Surrogate-model predictions

hexagonal La(0001) deposited on MgGeO3(110)
functional: ML-predicted r2SCAN+rVV10
remark: this method failed a lab check: work of separation
work of separation (WoS): 1.14 J/m²

TbAs(100) deposited on Mg3NF3(100)
functional: ML-predicted r2SCAN+rVV10
remark: this method failed a lab check: work of separation
work of separation (WoS): 1.17 J/m²

ZnTe(110) deposited on BAs(110)
functional: ML-predicted r2SCAN+rVV10
work of separation (WoS): 0.7 J/m²

Pmmn TaNi3(010) on R-3m KYS2(10-14)
functional: ML-predicted r2SCAN+rVV10
remark: this method failed a lab check: work of separation
work of separation (WoS): 1.89 J/m²

RuAl(110)/BeAl2O4(100) (olivine structure) interface
functional: ML-predicted r2SCAN+rVV10
remark: this method failed a lab check: a work of adhesion's change between two substrates
interfacial cleavage energy: 1.55 J/m²

TbHg(110) deposited on ZrW2(111)
functional: ML-predicted r2SCAN+rVV10
work of separation (WoS): 3.43 J/m²

R-3m Bi2Te2Se(0001) on Fm-3m CdF2(111)
functional: ML-predicted r2SCAN+rVV10
work of separation (WoS): 0.29 J/m²

A15 W(100) deposited on Mo(110)
functional: ML-predicted r2SCAN+rVV10
work of separation (WoS): 5.89 J/m²

I41md TaP(001) on Fd-3m ScNi2(100)
functional: ML-predicted r2SCAN+rVV10
work of separation (WoS): 4.87 J/m²

Mo2N(001) deposited on KPrO2(0001)
functional: ML-predicted r2SCAN+rVV10
remark: this method failed a lab check: work of separation
work of separation (WoS): 0.45 J/m²

R-3m Bi2Te2Se(0001) on Pbca ZnAs(010)
functional: ML-predicted r2SCAN+rVV10
work of separation (WoS): 0.31 J/m²

MgB2(10-10) deposited on BaAg2(112)
functional: ML-predicted r2SCAN+rVV10
work of separation (WoS): 2.01 J/m²

Ba2NF(01-12) deposited on KErS2(0001)
functional: ML-predicted r2SCAN+rVV10
work of separation (WoS): 1.37 J/m²

P63/mmc Zn(0001) on R-3m BaSiF6(11-20)
functional: ML-predicted r2SCAN+rVV10
remark: this method failed a lab check: work of separation
work of separation (WoS): 0.26 J/m²

TbTe(100) deposited on Fe3O4(100)
functional: ML-predicted r2SCAN+rVV10
work of separation (WoS): 2.1 J/m²

GeAsSe(001) deposited on cubic BN(100)
functional: ML-predicted r2SCAN+rVV10
work of separation (WoS): 0.55 J/m²

IrGe(101) deposited on WC(10-10)
functional: ML-predicted r2SCAN+rVV10
work of separation (WoS): 3.5 J/m²

Pnma YF3(010) on Imma SiB3(100)
functional: ML-predicted r2SCAN+rVV10
work of separation (WoS): 1.15 J/m²

Mo5Si3(101) deposited on HoMg(110)
functional: ML-predicted r2SCAN+rVV10
work of separation (WoS): 3.03 J/m²

Fd-3m HfW2(100) on Fm-3m Co(111)
functional: ML-predicted r2SCAN+rVV10
work of separation (WoS): 4.53 J/m²

Ta2Ni(110) deposited on CuAlS2(101)
functional: ML-predicted r2SCAN+rVV10
remark: this method failed a lab check: work of separation
work of separation (WoS): 2.83 J/m²

Cmcm NiB(111) on P2/c LuTaO4(010)
functional: ML-predicted r2SCAN+rVV10
remark: this method failed a lab check: work of separation
work of separation (WoS): 0.53 J/m²

I-42d CuAlSe2(101) on I-42d CuInS2(101)
functional: ML-predicted r2SCAN+rVV10
work of separation (WoS): 1.26 J/m²

β-Co(111) deposited on BaAg5(10-10)
functional: ML-predicted r2SCAN+rVV10
work of separation (WoS): 2.21 J/m²